ML estimates for materials that may not exist:

[ML-r2SCAN] a-Ge18S77W5 (remark: a learned potential made the glass): static dielectric constant = 5.74